Surrogate-model predictions

[ML-estimated r2SCAN+rVV10] CuPd(110) coating on Pd₂Si(10−11) (remark: this method has passed no lab check, and failed one on pairs that react): ideal work of separation = 3.1 J m⁻²